Compound	Space group	System	Theory	ΔE<sub>f</sub> [eV]
In1 Pd1 Se1	P2<sub>1</sub>/c, #14	neutral In vacancy, In-rich conditions	ML-r2SCAN	2.58
K2ZnSiTe4	C2/c	neutral K vacancy, K-rich	ML-r2SCAN+rVV10	3.09
Ca6 S9 Y2	C2/c, #15	neutral S vacancy, S-rich conditions	ML-r2SCAN	5.18
Cd2 In1 Li1 S2 Se2	Cm, #8	neutral Se vacancy, Se-rich conditions	ML-r2SCAN+rVV10	2.08
Ga6 Ir5 Ni1 Ti5	Cm, #8	neutral Ir vacancy, Ir-rich conditions	ML-r2SCAN	1.81
Ca1 Fe1 O2	R-3m, #166	neutral Ca vacancy, Ca-rich conditions	ML-r2SCAN	3.61
Al2 S5 Sr1 Zn1	P2<sub>1</sub>2<sub>1</sub>2, #18	neutral S vacancy, S-rich conditions	ML-r2SCAN	3.25
Mo2 Te8 V3	P4bm, #100	neutral Mo vacancy, Mo-rich conditions	ML-r2SCAN	1.88
La1 Pt2	Fd-3m, #227	neutral La vacancy, La-rich conditions	ML-r2SCAN	2.10
Ba2SnN2	P42/mbc	neutral N vacancy, N-rich	ML-r2SCAN	0.53
Ag1 O5 Si1 V1	C2/c, #15	neutral O vacancy, O-rich conditions	ML-HSE06	2.34
Cu1 Hf1 Rb1 Se3	Pnma, #62	neutral Se vacancy, Se-rich conditions	ML-r2SCAN+rVV10	3.21
Co2 Pa1 Zn1	Fm-3m, #225	neutral Pa vacancy, Pa-rich conditions	ML-r2SCAN	2.38
Se6 U1 Y2 Yb1	R3, #146	neutral Se vacancy, Se-rich conditions	ML-r2SCAN	4.42
cubic NiO	-	neutral O vacancy, O-rich conditions	ML-r2SCAN+rVV10	4.51
As2 Ba2 O2 P3	I4/mmm, #139	neutral Ba vacancy, Ba-rich conditions	ML-r2SCAN	5.88
Cs1 Pd2 Sb1	Pmmn, #59	neutral Cs vacancy, Cs-rich conditions	ML-r2SCAN	2.04
Ge1 Si3	P-3m1, #164	neutral Ge vacancy, Ge-rich conditions	ML-r2SCAN	3.69
Bi1 Cu6 Sb14 Te40 V1	Cm, #8	neutral Te vacancy, Te-rich conditions	ML-r2SCAN+rVV10	0.41
Ge1 Ni1 Zr1	F-43m, #216	neutral Ni vacancy, Ni-rich conditions	ML-r2SCAN	1.85
Ba9 Hg2 Te9	I4/mmm, #139	neutral Te vacancy, Te-rich conditions	ML-r2SCAN+rVV10	3.41
Al1 Fe1 Rh1 Ta1	F-43m, #216	neutral Fe vacancy, Fe-rich conditions	ML-r2SCAN	0.84
Cr5 N2 Si3 Ta4	C2/c, #15	neutral N vacancy, N-rich conditions	ML-r2SCAN	2.61
Fe2 Pt2 Zn1	Immm, #71	neutral Pt vacancy, Pt-rich conditions	ML-r2SCAN	1.82
Mo1 N1 Sc2	P4/nmm, #129	neutral N vacancy, N-rich conditions	ML-r2SCAN	4.10
Ag1 Ca1 O12 Rb1 V4	P2<sub>1</sub>, #4	neutral O vacancy, O-rich conditions	ML-r2SCAN	3.41
NaCrS2	Cc	neutral S vacancy, S-rich	ML-r2SCAN	3.25
Al3 Sc1 Se4 Te2	R-3m, #166	neutral Te vacancy, Te-rich conditions	ML-r2SCAN+rVV10	2.92
O6 Si2 V1 Zn1	C2/c, #15	neutral O vacancy, O-rich conditions	ML-r2SCAN+U	5.55
zeta-CoZn<sub>13</sub>	-	neutral Co vacancy, Co-rich conditions	ML-r2SCAN	0.94
Ba5SrNb15Si12	P63/mcm	neutral Nb vacancy, Nb-rich	ML-r2SCAN	2.05
O7 Si2 Sm2	C2/m, #12	neutral Si vacancy, Si-rich conditions	ML-r2SCAN	14.07